ML estimates for possibly hypothetical materials

ML-r2SCAN+rVV10 on a learned potential's paths run on tetragonal K2CdSnTe4 (#121), potassium vacancy hopping, ion charge: 2, path: the easiest finished: diffusion barrier = 0.73 eV
ML-r2SCAN on a learned potential's paths run on LaGd3O6 (Ia-3), Gd migration by the vacancy mechanism, charge: 3, path: the easiest finished: diffusion barrier = 2.43 eV
ML-HSE06 on a learned potential's paths run on triclinic MgSi2O5 (#2), magnesium vacancy hopping, ion charge: 2, path: the easiest finished: diffusion barrier = 2.34 eV
ML-r2SCAN on a learned potential's paths run on Ti5TaSn2 (I4/mmm), Ta migration by the vacancy mechanism, path: the easiest finished: diffusion barrier = 1.80 eV
ML-HSE06 on a learned potential's paths run on monoclinic KAlZn8InSb3O19 (#11), interstitial zinc (Zn_i) diffusion, ion charge: 2, path: the easiest finished: diffusion barrier = 0.83 eV
ML-r2SCAN+rVV10 on a learned potential's paths run on tetragonal KNaTe (#129), interstitial sodium (Na_i) diffusion, ion charge: 1, path: the easiest finished: diffusion barrier = 0.33 eV
ML-HSE06 on a learned potential's paths run on rhombohedral TiMnBH3O6 (#148), oxygen vacancy hopping, ion charge: -2, path: the easiest finished: diffusion barrier = 0.75 eV
ML-r2SCAN+U on a learned potential's paths run on monoclinic nickel tungsten oxide (#7), oxygen vacancy hopping, ion charge: 2, path: the easiest finished: diffusion barrier = 1.18 eV
ML-r2SCAN on a learned potential's paths run on ZrGe2 (Fddd), Ge migration by the vacancy mechanism, path: the easiest finished: diffusion barrier = 0.25 eV
ML-HSE06 on a learned potential's paths run on orthorhombic Ca3Ti2O7 (#63), oxygen vacancy hopping, ion charge: -2, path: the easiest finished: diffusion barrier = 0.65 eV
ML-r2SCAN+rVV10 on a learned potential's paths run on tetragonal Sr4BiTe2Br (#139), tellurium vacancy hopping, ion charge: 1, path: the easiest finished: diffusion barrier = 1.88 eV
ML-r2SCAN on a learned potential's paths run on orthorhombic Tl6Pt10C (#55), interstitial platinum (Pt_i) diffusion, path: the easiest finished: diffusion barrier = 0.96 eV
ML-r2SCAN+rVV10 on a learned potential's paths run on monoclinic magnesium monosulfide (#5), interstitial magnesium (Mg_i) diffusion, ion charge: 2, path: the easiest finished: diffusion barrier = 0.80 eV
ML-r2SCAN+rVV10 on a learned potential's paths run on hexagonal Eu4OCl6 (#186), interstitial europium (Eu_i) diffusion, ion charge: 2, path: the easiest finished: diffusion barrier = 1.94 eV
ML-r2SCAN on a learned potential's paths run on hexagonal cobalt diboride (#191), boron vacancy hopping, path: the easiest finished: diffusion barrier = 0.89 eV
ML-r2SCAN on a learned potential's paths run on cubic TiBi (#225), bismuth vacancy hopping, path: the easiest finished: diffusion barrier = 1.01 eV
ML-r2SCAN on a learned potential's paths run on tetragonal ZnB4Ir4N (#139), interstitial zinc (Zn_i) diffusion, path: the easiest finished: diffusion barrier = 0.66 eV
ML-r2SCAN on a learned potential's paths run on trigonal trimagnesium diantimonide (#164), antimony vacancy hopping, ion charge: 3, path: the easiest finished: diffusion barrier = 1.15 eV
ML-r2SCAN on a learned potential's paths run on rhombohedral silver aluminium oxide (#166), silver vacancy hopping, ion charge: 1, path: the easiest finished: diffusion barrier = 0.64 eV
ML-HSE06 on a learned potential's paths run on triclinic KC6O3NH2Au2 (#2), potassium vacancy hopping, ion charge: 1, path: the easiest finished: diffusion barrier = 0.59 eV
ML-HSE06 on a learned potential's paths run on orthorhombic BaCaGdNbO6 (#16), barium vacancy hopping, ion charge: 2, path: the easiest finished: diffusion barrier = 2.40 eV
ML-r2SCAN on a learned potential's paths run on cubic Pt3Ga (#221), platinum vacancy hopping, path: the easiest finished: diffusion barrier = 1.41 eV
ML-HSE06 on a learned potential's paths run on cubic Al8SbP7 (#216), interstitial aluminum (Al_i) diffusion, ion charge: 3, path: the easiest finished: diffusion barrier = 1.32 eV
ML-r2SCAN+U on a learned potential's paths run on spinel nickel orthogermanate, nickel vacancy hopping, ion charge: 2, path: the easiest finished: diffusion barrier = 1.04 eV
ML-r2SCAN on a learned potential's paths run on monoclinic lanthanum stannate (#12), lanthanum vacancy hopping, ion charge: 3, path: the easiest finished: diffusion barrier = 1.70 eV
ML-r2SCAN+rVV10 on a learned potential's paths run on tetragonal Sr2GaBi4 (#139), bismuth vacancy hopping, path: the easiest finished: diffusion barrier = 0.31 eV
ML-r2SCAN on a learned potential's paths run on rhombohedral MgGe2 (#166), interstitial germanium (Ge_i) diffusion, path: the easiest finished: diffusion barrier = 0.13 eV
ML-r2SCAN on a learned potential's paths run on triclinic bismuth orthotantalate, oxygen vacancy hopping, ion charge: -2, path: the easiest finished: diffusion barrier = 0.66 eV
ML-r2SCAN on a learned potential's paths run on Ni3Ge (Pm-3m), Ni migration by the vacancy mechanism, path: the easiest finished: diffusion barrier = 1.12 eV
ML-HSE06 on a learned potential's paths run on Ag3NbSSe3 (R3m), Ag migration by the interstitial mechanism, charge: 1, path: the easiest finished: diffusion barrier = 0.22 eV
ML-r2SCAN on a learned potential's paths run on hexagonal TePdAs (#194), interstitial arsenic (As_i) diffusion, path: the easiest finished: diffusion barrier = 0.33 eV
ML-r2SCAN on a learned potential's paths run on trigonal barium zinc oxide (#152), zinc vacancy hopping, ion charge: 2, path: the easiest finished: diffusion barrier = 2.17 eV